Q: What does ML-DFT (r2SCAN) give for Tb2Pd5B3 (110) (P4/mbm)?
A: The work function is 3.62 eV.